A fitted model's guesses for materials that may not exist (not calculations):

monoclinic Zn2CdTeSe2 (No. 4); ML-B3LYP (remark: without LO-TO splitting); highest-frequency Γ mode without LO–TO splitting: 213 cm^-1
rhombohedral Ag9SbAs2Se4S8 (No. 160); ML-r²SCAN (remark: without LO-TO splitting); highest-frequency Γ mode without LO–TO splitting: 361 cm^-1
orthorhombic Cd2Ga2S5 (No. 61); ML-r²SCAN (remark: without LO-TO splitting); highest-frequency Γ mode without LO–TO splitting: 396 cm^-1
monoclinic Mg2Zn2CdTe5 (No. 3); ML-HSEsol (remark: without LO-TO splitting); highest-frequency Γ mode without LO–TO splitting: 281 cm^-1
orthorhombic BaB3O5(OH) (No. 33); ML-r²SCAN (remark: without LO-TO splitting); highest-frequency Γ mode without LO–TO splitting: 3490 cm^-1
triclinic Na3UNiF9 (No. 1); ML-r2SCAN+U (remark: without LO-TO splitting); highest-frequency Γ mode without LO–TO splitting: 528 cm^-1
orthorhombic LaMn2O5 (No. 55); ML-r2SCAN+U (remark: without LO-TO splitting); highest-frequency Γ mode without LO–TO splitting: 682 cm^-1
monoclinic BaSc2GePdO8 (No. 10); ML-PBEsol+U (remark: without LO-TO splitting); highest-frequency Γ mode without LO–TO splitting: 738 cm^-1